an ML model of a learned potential predicts that silicon strontium tantalum oxynitride glass (Si0.55Sr0.38Ta0.07O1.204N0.301) has a density ρ of 3.81 g/cm3. an ML model of a learned potential gives As0.49Te0.35Ge0.16 glass a density ρ of 5.05 g/cm3. an ML model of a learned potential gives As0.53S0.25Ge0.11Ga0.11 glass a density ρ of 4.15 g/cm3. an ML model of a learned potential gives amorphous Ge22Si10Sb11Se57 a density ρ of 4.32 g/cm3. an ML model of a learned potential predicts that amorphous Si48Mg42Sr10 oxide has a density ρ of 2.85 g/cm3. an ML model of a learned potential gives amorphous Ga37Si30Sc30Y3 oxynitride with 13% N a density ρ of 3.63 g/cm3. an ML model of a learned potential gives Si0.81Al0.14La0.05O1.91 glass a density ρ of 2.44 g/cm3. an ML model of a learned potential predicts that amorphous Si40Al39Y21 oxynitride with 5% N has a density ρ of 3.19 g/cm3. an ML model of a learned potential gives Sr0.65Ta0.28Si0.07O1.49 glass a density ρ of 5.25 g/cm3. an ML model of a learned potential gives amorphous Ge64Mg33Ti3 oxynitride with 28% N a density ρ of 3.69 g/cm3. an ML model of a learned potential predicts that Te0.38Se0.26Sb0.22Si0.09As0.05 glass has a density ρ of 5.02 g/cm3. an ML model of a learned potential predicts that germanium strontium yttrium oxynitride glass (Ge0.67Sr0.2Y0.13O1.608N0.085) has a density ρ of 4.06 g/cm3. an ML model of a learned potential gives Te0.72S0.15Ge0.1Si0.03 glass a density ρ of 5.03 g/cm3. an ML model of a learned potential predicts that amorphous Si53U32Al15 oxide has a density ρ of 3.05 g/cm3. an ML model of a learned potential gives amorphous Si45Mg34Y21 oxide a density ρ of 3.26 g/cm3. an ML model of a learned potential gives amorphous As17Te73Se10 a density ρ of 5.52 g/cm3. an ML model of a learned potential predicts that amorphous Ga10Si8Se72Te10 has a density ρ of 4.20 g/cm3. an ML model of a learned potential gives Se0.53Ge0.31Si0.16 glass a density ρ of 4.02 g/cm3. an ML model of a learned potential gives amorphous Si62La38 oxide a density ρ of 3.95 g/cm3. an ML model of a learned potential predicts that Si0.82Ta0.11Al0.07O2.02 glass has a density ρ of 2.73 g/cm3. an ML model of a learned potential predicts that Se0.57Te0.24As0.1Sb0.09 glass has a density ρ of 4.90 g/cm3. an ML model of a learned potential predicts that Si0.51Ta0.33Ti0.16O2.17 glass has a density ρ of 3.95 g/cm3. an ML model of a learned potential gives amorphous Se20Ge13Ga5S62 a density ρ of 2.75 g/cm3. an ML model of a learned potential predicts that Te0.72S0.16As0.09Si0.03 glass has a density ρ of 5.16 g/cm3. an ML model of a learned potential predicts that amorphous La42Al27Si16Ti15 oxide has a density ρ of 4.62 g/cm3. an ML model of a learned potential predicts that Si0.39Al0.31Sc0.3O1.69 glass has a density ρ of 2.84 g/cm3. an ML model of a learned potential predicts that S0.47Sb0.41Sc0.12 glass has a density ρ of 4.37 g/cm3. an ML model of a learned potential predicts that Se0.5As0.33Ge0.09Ga0.08 glass has a density ρ of 4.40 g/cm3. an ML model of a learned potential gives silicon scandium aluminum oxynitride glass (Si0.87Sc0.08Al0.05O1.267N0.445) a density ρ of 2.59 g/cm3. an ML model of a learned potential predicts that silicon lanthanum yttrium titanium oxynitride glass (Si0.42La0.37Y0.15Ti0.06O1.039N0.467) has a density ρ of 4.75 g/cm3. an ML model of a learned potential predicts that amorphous Ge21Si13Se66 has a density ρ of 3.59 g/cm3. an ML model of a learned potential predicts that Se0.81Ge0.11Ga0.08 glass has a density ρ of 4.15 g/cm3.